Approximate values from a learned model.

amorphous Nb48W40Al12 oxide / ML-r²SCAN+rVV10 (remark: a learned potential made the glass) / density ρ: 4.42 g/cm³